| compound | symmetry | theory | elastic constant (C66) [GPa] |
|---|---|---|---|
| Co8InP4 | Pma2, no. 28 | ML-r²SCAN | 97.2 |
| SrAg2SiS2Se2 | C2 | ML-r2SCAN+rVV10 and r2SCAN | 18.7 |
| AlHf2Pt | P4/mmm, no. 123 | ML-r²SCAN | 72.5 |
| ScIr2Zr | P4/mmm | ML-r²SCAN | 81.1 |